Estimates, from a fitted model

# ML-estimated forbidden gap [eV]; ML-estimated atomic volume [Å³]; ML-estimated bulk modulus K [GPa]; ML-estimated formation enthalpy [eV/atom]; ML-estimated dielectric constant ε_∞
Y2GeB2O8 is 6.09 10.5 183 -3.1 3.35
CsSbO3 is 4.10 18.6 47.6 -1.8 3.02
BiI0.21Br0.79 is 0.23 35 20.1 -0.47 8.9
La2MnZnO6 is 2.03 11.9 159 -2.9 5.4
SmCoTeO6 is 2.38 12.3 148 -2.1 4.14
Zn0.73Be0.27Se is 3.25 21 72 -0.9 5.9
Mo0.9Ta0.1WS4 is 1.94 17.8 55 -0.9 11.8
CsPbI1.01Br1.99 (Pnma, No. 62) is 2.22 41 14.6 -1.3 4.43